Machine-learning estimates, not calculations

wurtzite GaN (space group P63mc), Si on Ga's site next to a vacancy of N / ML-HSE06 hybrid DFT (remark: shallow levels aren't counted) / trap level Et − Ev (+1/0) 2.63 eV
2H-aluminum nitride, arsenic-scandium pair (AsN–ScAl) / ML-estimated HSE06 hybrid DFT (remark: shallow levels aren't counted) / trap level Et − Ev (+4/+3) 0.08 eV
monoclinic zirconia (space group #14), gallium-silicon pair (GaZr–SiO) / ML-predicted HSE06 hybrid DFT (remark: shallow levels aren't counted) / trap level Et − Ev (+1/-1) 3.37 eV
diamond-cubic germanium, copper-lithium pair (Cu_i–Li_i) / surrogate HSE06 hybrid DFT (remark: shallow levels aren't counted) / trap level Et − Ev (+2/0) 0.64 eV